Machine-learning estimates, not calculations

{"compound": "diamond (carbon)", "system": "Li on a lattice site neighboring Sn on a lattice site", "method": "surrogate HSE", "remark": "shallow levels aren't counted", "(+/0) donor level above the valence band [eV]": 1.4}
{"compound": "aluminum nitride (AlN)", "system": "Ge hopping between interstitial positions, q=+2", "method": "ML-r²SCAN", "migration barrier [eV]": 0.99}
{"compound": "alpha-quartz GeO2", "space_group": "P3121", "system": "S on O's site next to S on O's site", "method": "ML-predicted HSE", "binding energy E_b (neutral defects, isolated defects minus complex) [eV]": 0.17}
{"compound": "hafnon (hafnium silicate)", "system": "Mg substitutional on Si neighboring a N substitutional on O", "method": "estimated HSE", "remark": "shallow levels aren't counted", "(-/2-) double acceptor level above the valence band [eV]": 2.93}
{"compound": "gallium phosphide (GaP)", "system": "Ag substitutional on Ga neighboring a Se substitutional on P", "method": "estimated HSE", "binding energy E_b (Ag_Ga[-] + Se_P[+] → (Ag_Ga–Se_P)[0], isolated defects minus complex) [eV]": 0.72}
{"compound": "4H-silicon carbide", "space_group": "P6_3mc, #186", "system": "vanadium substitutional on Si neighboring a Zn substitutional on C", "method": "ML-estimated HSE", "binding energy E_b (vanadium_Si[+] + Zn_C[0] → (vanadium_Si–Zn_C)[+], isolated defects minus complex) [eV]": 1.42}
{"compound": "monoclinic zirconia", "space_group": "P2_1/c, #14", "system": "F substitutional on O neighboring the Cr interstitial", "method": "ML-estimated HSE", "remark": "shallow levels aren't counted", "(+/0) donor level above the valence band [eV]": 4.49}
{"compound": "YF3", "space_group": "Pnma", "system": "Br migration by the interstitial mechanism, orthorhombic, charge +1", "method": "ML-estimated r²SCAN", "migration barrier [eV]": 0.98}
{"compound": "m-hafnium oxide", "system": "Cu interstitial neighboring the Mn interstitial", "method": "surrogate HSE", "binding energy E_b (Fermi level at the host's own trapped hole's level, isolated defects minus complex) [eV]": -2.29}
{"compound": "beta-gallium oxide", "space_group": "C2/m, #12", "system": "Cd substitutional on Ga neighboring an In substitutional on Ga", "method": "surrogate HSE", "remark": "shallow levels aren't counted", "acceptor ionization energy (0/-) [eV]": 0.94}
{"compound": "alpha-alumina", "space_group": "R-3c, #167", "system": "K substitutional on Al neighboring a Sn substitutional on Al", "method": "ML-estimated HSE", "remark": "shallow levels aren't counted", "(3+/2+) triple donor level above the valence band [eV]": 0.03}
{"compound": "silicon (Si)", "system": "B on a lattice site neighboring the vanadium interstitial", "method": "ML-estimated HSE", "binding energy E_b (B_Si[-] + vanadium_i[+] → (B_Si–vanadium_i)[0], isolated defects minus complex) [eV]": 0.56}
{"compound": "ceria (CeO2)", "space_group": "Fm-3m, #225", "system": "Zn substitutional on Ce neighboring interstitial Ce", "method": "ML-estimated HSE", "binding energy E_b (neutral defects, isolated defects minus complex) [eV]": 6.6}
{"compound": "InGaZnO4", "space_group": "P2/m", "system": "Mg on In's site next to interstitial H, an ordered alloy", "method": "ML-HSE", "binding energy E_b (Mg_In[0] + H_i[+] → (Mg_In–H_i)[+], isolated defects minus complex) [eV]": 0.26}
{"compound": "tungstenite (tungsten disulfide)", "space_group": "P6_3/mmc, #194", "system": "Zr substitutional on W neighboring a missing W atom", "method": "surrogate HSE", "remark": "shallow levels aren't counted", "(-/2-) double acceptor level above the valence band [eV]": 0.65}
{"compound": "α-quartz SiO2", "space_group": "P3221", "system": "Be on Si's site next to Sn on Si's site", "method": "estimated HSE", "remark": "shallow levels aren't counted", "(-/2-) double acceptor level above the valence band [eV]": 3.13}